tetragonal Sr3Ni3Te6S8O4 (I4mm)
functional: ML-r2SCAN meta-GGA
reflectance (dip in reflectance): 27.1 %

orthorhombic Ca2AlPt (Amm2)
functional: ML-r2SCAN meta-GGA
reflectance (dip in reflectance): 44.9 %